Surrogate-model predictions

Pbcn Mo2C(101) on P63/mmc Zn(0001) by ML-estimated r2SCAN+rVV10 → work of separation 2.97 J/m²
cubic ThN(100) covered by monoclinic Ta2Se3(10-1) by ML-estimated r2SCAN+rVV10 → work of separation 1.49 J/m²
Fm-3m Fe3Si(110) on I-42d ZnGeP2(110) by ML-estimated r2SCAN+rVV10 (remark: this method failed a lab check: work of separation) → work of separation 2.35 J/m²
Al3Sc(111) on GeO2(101) (rutile structure) by ML-estimated r2SCAN+rVV10 (remark: this method failed a lab check: a work of adhesion's change between two substrates) → work of separation 3.14 J/m²
trigonal La2O2S(0001) covered by orthorhombic La3TaO7(110) by ML-estimated r2SCAN+rVV10 → work of separation 0.95 J/m²
rhombohedral PdCoO2(01-12) covered by monoclinic Ti8Se3(001) by ML-estimated r2SCAN+rVV10 → work of separation 3.46 J/m²
hexagonal YCuO2(11-22) covered by cubic LaP(100) by ML-estimated r2SCAN+rVV10 → work of separation 1.63 J/m²
Fd-3m LaNi2(110) on Fm-3m Rb2PtCl6(110) by ML-estimated r2SCAN+rVV10 (remark: this method failed a lab check: work of separation) → work of separation 2.74 J/m²
InSe(0001) [P-6m2] covered by tetragonal BaS3(001) by ML-estimated r2SCAN+rVV10 → work of separation 0.18 J/m²
P-3m1 SiTe2(0001) on R-3c InF3(0001) by ML-estimated r2SCAN+rVV10 (remark: this method failed a lab check: work of separation) → work of separation 0.11 J/m²
cubic CdTe(110) covered by orthorhombic Ba2ZnAs2(010) by ML-estimated r2SCAN+rVV10 → work of separation 0.5 J/m²
tetragonal CdZnTe2(001) [zincblende (100)] covered by L10 NbIr(110) by ML-estimated r2SCAN+rVV10 (remark: this method failed a lab check: work of separation) → work of separation 1.98 J/m²
tetragonal Ti5Se4(100) covered by tetragonal TaO2(100) by ML-estimated r2SCAN+rVV10 → work of separation 1.34 J/m²
Fm-3m Rh(111) on R-3m RbTbS2(10-14) by ML-estimated r2SCAN+rVV10 (remark: this method failed a lab check: work of separation) → work of separation 1.59 J/m²
Hf(0001)/matlockite-type LaOBr(001) interface by ML-estimated r2SCAN+rVV10 (remark: this method failed a lab check: a work of adhesion's change between two substrates) → work of separation 0.62 J/m²
Pm-3m Ni3Ge(100) on Pm-3n Nb3Au(100) by ML-estimated r2SCAN+rVV10 → work of separation 5.17 J/m²
cubic ScAuSn(110) covered by tetragonal Ti5Si4(101) by ML-estimated r2SCAN+rVV10 (remark: this method failed a lab check: work of separation) → work of separation 2.63 J/m²
Co(0001) on RuB2(210) (ruthenium diboride structure) by ML-estimated r2SCAN+rVV10 (remark: this method has passed no lab check, and failed one on pairs that react) → work of separation 3.87 J/m²
orthorhombic SrN6(001) covered by orthorhombic PdSe2(001) by ML-estimated r2SCAN+rVV10 → work of separation 0.23 J/m²
palmierite-type Sr3V2O8(01-12) covered by bcc Ta(110) by ML-estimated r2SCAN+rVV10 (remark: this method failed a lab check: work of separation) → work of separation 1.36 J/m²
cubic PbSe(100) covered by α-Pa(101) by ML-estimated r2SCAN+rVV10 (remark: this method failed a lab check: work of separation) → work of separation 2.29 J/m²
rhombohedral NaInSe2(10-14) covered by orthorhombic Mo2C(010) by ML-estimated r2SCAN+rVV10 (remark: this method failed a lab check: work of separation) → work of separation 1.81 J/m²
orthorhombic Sr3GeO(100) covered by cubic FeNi3(110) by ML-estimated r2SCAN+rVV10 (remark: this method failed a lab check: work of separation) → work of separation 1.57 J/m²
P-AuBr(001) covered by hexagonal AuSn(10-11) by ML-estimated r2SCAN+rVV10 (remark: this method failed a lab check: work of separation) → work of separation 0.37 J/m²
P42/mnm V8N(110) on Fm-3m YSb(100) by ML-estimated r2SCAN+rVV10 → work of separation 2.62 J/m²
tetragonal ZnGa2S4(100) covered by pyroxene-type BiGaO3(010) by ML-estimated r2SCAN+rVV10 → work of separation 0.3 J/m²
NiAl(110)/delafossite-type PtCoO2(01−12) interface by ML-estimated r2SCAN+rVV10 (remark: this method has passed no lab check, and failed one on pairs that react) → work of separation 2.55 J/m²
Pbam Ru5Si3(010) on P-3m1 CaZn2P2(10-11) by ML-estimated r2SCAN+rVV10 (remark: this method failed a lab check: work of separation) → work of separation 1.86 J/m²
Pmmn TaNi3(001) on P63/mmc Li3As(10-10) by ML-estimated r2SCAN+rVV10 (remark: this method failed a lab check: work of separation) → work of separation 1.73 J/m²
Pm-3m SrMg(100) on F-43m ScPtSb(100) by ML-estimated r2SCAN+rVV10 (remark: this method failed a lab check: work of separation) → work of separation 1.74 J/m²
hexagonal SrAgP(10-10) covered by trigonal CaCd2As2(10-11) by ML-estimated r2SCAN+rVV10 → work of separation 0.82 J/m²
cubic RbH(110) covered by monoclinic CoGe(110) by ML-estimated r2SCAN+rVV10 (remark: this method failed a lab check: work of separation) → work of separation 0.95 J/m²